# Surrogate-model predictions for possibly hypothetical materials (not first-principles results)

ML-GGA-PBEsol predicts that CaCo<sub>2</sub>As<sub>2</sub> (No. 139) has a phonon-limited resistivity at 300 K of 23.4 μΩ cm.
ML-r²SCAN gives Sr<sub>2</sub>In (No. 139) a phonon-limited resistivity at 300 K of 39.5 μΩ cm.
ML-GGA-PBEsol predicts that Y2Zn12N3 (P1) has a phonon-limited resistivity at 300 K of 26.8 μΩ cm.
ML-r²SCAN predicts that Pt<sub>3</sub>C (No. 62) has a phonon-limited resistivity at 300 K of 28.6 μΩ cm.
ML-r²SCAN gives Ca3KSe (Pnma) a phonon-limited resistivity at 300 K of 30.4 μΩ cm.
ML-r²SCAN gives Pr<sub>8</sub>In<sub>8</sub>Pt<sub>7</sub>Au (No. 189) a phonon-limited resistivity at 300 K of 63 μΩ cm.
ML-GGA-PBEsol gives Cr<sub>2</sub>Ga<sub>2</sub>Sn (No. 164) a phonon-limited resistivity at 300 K of 62 μΩ cm.
ML-r²SCAN gives Ac4AsSe3 (I4/mmm) a phonon-limited resistivity at 300 K of 20.2 μΩ cm.
ML-GGA-PBEsol gives Ba<sub>4</sub>Ca<sub>8</sub>Mg<sub>2</sub>Pt (No. 131) a phonon-limited resistivity at 300 K of 71 μΩ cm.
ML-r²SCAN gives Zr<sub>5</sub>CGa<sub>3</sub> (No. 193) a phonon-limited resistivity at 300 K of 148 μΩ cm.
ML-r²SCAN gives NbRuPd (No. 12) a phonon-limited resistivity at 300 K of 30.6 μΩ cm.
ML-r²SCAN predicts that Y3Hf2N4 (P-3m1) has a phonon-limited resistivity at 300 K of 37.8 μΩ cm.
ML-PBEsol+SOC gives LaRb (No. 221) a phonon-limited resistivity at 300 K of 62 μΩ cm.
ML-r²SCAN predicts that TeMg<sub>2</sub>Ni (No. 139) has a phonon-limited resistivity at 300 K of 51 μΩ cm.
ML-PBEsol+SOC predicts that CaMg2Au (Cmcm) has a phonon-limited resistivity at 300 K of 15.5 μΩ cm.
ML-r²SCAN predicts that MgSn<sub>2</sub>Sb<sub>2</sub> (No. 36) has a phonon-limited resistivity at 300 K of 67 μΩ cm.
ML-PBEsol+SOC gives WMoB (No. 127) a phonon-limited resistivity at 300 K of 21.9 μΩ cm.
ML-r²SCAN predicts that BaInTe (No. 59) has a phonon-limited resistivity at 300 K of 74 μΩ cm.
ML-PBEsol+SOC predicts that Bi<sub>4</sub>N<sub>5</sub> (No. 87) has a phonon-limited resistivity at 300 K of 68 μΩ cm.
ML-r²SCAN gives DyY<sub>2</sub>Ru<sub>2</sub>Ir (No. 123) a phonon-limited resistivity at 300 K of 5.9 μΩ cm.
ML-PBEsol+SOC gives LaCoP (No. 109) a phonon-limited resistivity at 300 K of 143 μΩ cm.
ML-r²SCAN gives ZrFe<sub>2</sub> (No. 227) a phonon-limited resistivity at 300 K of 21.6 μΩ cm.
ML-r²SCAN gives MgGaBi4IrPd (P-3m1) a phonon-limited resistivity at 300 K of 49 μΩ cm.
ML-r²SCAN predicts that Sc<sub>2</sub>Ni<sub>5</sub>SiB<sub>2</sub> (No. 127) has a phonon-limited resistivity at 300 K of 37.9 μΩ cm.
ML-r²SCAN gives RhPtZn<sub>2</sub> (No. 225) a phonon-limited resistivity at 300 K of 3.14 μΩ cm.
ML-PBEsol+SOC gives Ta<sub>3</sub>Fe (No. 123) a phonon-limited resistivity at 300 K of 18.7 μΩ cm.
ML-r²SCAN gives CaNb4B (P6/mmm) a phonon-limited resistivity at 300 K of 42.6 μΩ cm.
ML-r²SCAN predicts that Ir<sub>3</sub>Co (No. 166) has a phonon-limited resistivity at 300 K of 8.6 μΩ cm.
ML-r²SCAN gives CrMnSi<sub>4</sub> (No. 180) a phonon-limited resistivity at 300 K of 70 μΩ cm.
ML-r²SCAN gives ordered YAl<sub>2.5</sub>In<sub>2.5</sub> (No. 12) a phonon-limited resistivity at 300 K of 23.4 μΩ cm.
ML-r²SCAN gives TmTa<sub>2</sub>Fe<sub>9</sub> (No. 166) a phonon-limited resistivity at 300 K of 42.5 μΩ cm.
ML-PBEsol+SOC gives Zr<sub>2</sub>InN MAX phase a phonon-limited resistivity at 300 K of 28.9 μΩ cm.